Estimates from a network trained on simulations for possibly hypothetical materials

| formula | method | remark | result |
|---|---|---|---|
| Cd$_{0.5625}$Mg$_{0.4375}$S$_{0.5}$Se$_{0.5}$/InP interface, pseudomorphic on Si(001) | ML-HSE06 + SOC | this method failed a lab check | electron barrier from Cd$_{0.5625}$Mg$_{0.4375}$S$_{0.5}$Se$_{0.5}$ into InP 0.0 eV |
| In$_{0.0625}$Al$_{0.9375}$Sb/In$_{0.25}$Ga$_{0.75}$As$_{0.1875}$Sb$_{0.8125}$ interface, pseudomorphic on InP(110) | ML-HSE06 + SOC | this method failed a lab check | electron barrier from In$_{0.0625}$Al$_{0.9375}$Sb into In$_{0.25}$Ga$_{0.75}$As$_{0.1875}$Sb$_{0.8125}$ -0.1 eV |
| Si/Si$_{0.09375}$Ge$_{0.90625}$ interface, pseudomorphic on GaAs(001) | ML-HSE06 + SOC | this method failed a lab check | electron barrier from Si into Si$_{0.09375}$Ge$_{0.90625}$ 0.7 eV |
| GaAs0.4375P0.5625/AlP on InP(001) | ML-HSE06 + SOC | this method failed a lab check | electron barrier from GaAs$_{0.4375}$P$_{0.5625}$ into AlP -0.2 eV |
| GaAs/CdS0.25Se0.75 on GaAs(001) | ML-HSE06 + SOC | this method failed a lab check | electron barrier from GaAs into CdS$_{0.25}$Se$_{0.75}$ -0.6 eV |
| MgS0.3125Te0.6875/In0.5625Ga0.4375As0.5625Sb0.4375 on GaSb(001) | ML-HSE06 + SOC | this method failed a lab check | electron barrier from MgS$_{0.3125}$Te$_{0.6875}$ into In$_{0.5625}$Ga$_{0.4375}$As$_{0.5625}$Sb$_{0.4375}$ -1.2 eV |
| InAs$_{0.75}$P$_{0.25}$/GaAs$_{0.375}$Sb$_{0.625}$ interface, pseudomorphic on Al$_{0.875}$Ga$_{0.125}$As$_{0.4375}$Sb$_{0.5625}$(001) | ML-HSE06 + SOC | this method failed a lab check | electron barrier from InAs$_{0.75}$P$_{0.25}$ into GaAs$_{0.375}$Sb$_{0.625}$ 0.5 eV |
| AlN/In$_{0.25}$Al$_{0.5625}$Ga$_{0.1875}$N interface, pseudomorphic on Al$_{0.3125}$Ga$_{0.6875}$N(0001) | ML-HSE06 + SOC | this method failed a lab check | electron barrier from AlN into In$_{0.25}$Al$_{0.5625}$Ga$_{0.1875}$N -1.5 eV |